Approximate values: calculated results with some random noise added.

Turning to He diffusing interstitially in rutile germania (neutral charge state), the approximate r2SCAN migration barrier (along [0 0 1]) amounts to about 0.4 eV.
In the approximate r2SCAN description of He diffusing interstitially in β-gallium(III) oxide (neutral charge state), the migration barrier (along [0 1 0]) is 0.22 eV.
With exchange and correlation described by approximate r2SCAN, the migration barrier (along [0 0 1]) for Mg diffusing interstitially in rutile titania (2+ charge state) is about 0.6 eV.
Approximate r2SCAN migration barrier (in all three dimensions) for vacancy-mediated Mn diffusion on the Ag sublattice in fcc elemental silver: 0.58 eV.
Using approximate HSE06, we find that the migration barrier (in all three dimensions) for As diffusing interstitially in zinc-blende ZnTe (1- charge state) is about 0.3 eV.
Within approximate HSE06, the migration barrier (in all three dimensions) for Sb diffusing interstitially in diamond-cubic carbon (1+ charge state, unpaired electrons: 2) (remark: The final single points moved r2SCAN's barrier by +0.16 eV, so it depends on the k-points, or on which electronic state a run finds; If the spin changes on the way, to 0 unpaired electrons, the barrier in r2SCAN could be as low as 5.20 eV; If the spin changes on the way, to 0 unpaired electrons, the barrier in HSE06 could be as low as 5.27 eV) comes to about 6.15 eV.
If you need the migration barrier (in all three dimensions) for Au diffusing interstitially in zinc-blende boron nitride (1+ charge state), approximate r2SCAN gives 3.6 eV.
If approximate HSE06 is used for Ni diffusing interstitially in corundum aluminum oxide (neutral charge state), the resulting migration barrier (in all three dimensions) is about 1.20 eV.
The predicted migration barrier (in all three dimensions) for vacancy-mediated Ni diffusion on the Ti sublattice in rock-salt titanium mononitride, using approximate r2SCAN, is about 2.95 eV.
The migration barrier (within the (0 0 1) plane) that approximate r2SCAN assigns to Cr diffusing interstitially in hexagonal boron nitride (1+ charge state, unpaired electrons: 5) is about 0.02 eV.
Estimated migration barrier (within the (0 0 1) plane) for Si diffusing interstitially in rhombohedral yttrium oxyfluoride (neutral charge state) (remark: In r2SCAN a form with the displaced host atom further from the guest, or the host further rearranged, lies up to 0.4 eV below the lowest compact form; In r2SCAN the search met a form with two or more host atoms on other elements' sites, 1.7 eV under the path's top) (approximate HSE06): 1.3 eV.
Evaluating the migration barrier (in all three dimensions) for F migration by the vacancy mechanism in In2O3 (Ia-3, bixbyite, on O's site, paired with a vacancy of O, charge +3) (remark: The guest and the vacancy have formal charges of one sign, so they may repel, and be kept together only by the definition) with approximate r2SCAN gives about 0.8 eV.
The predicted migration barrier (along [0 1 0]) for vacancy-mediated W diffusion on the Ni sublattice in orthorhombic nickel monosilicide, using approximate r2SCAN, is about 2.2 eV.
For reference, the approximate r2SCAN migration barrier (in all three dimensions) for Na migration by the interstitial mechanism in Y2O3 (Ia-3, bixbyite, charge +1) is 1.40 eV.
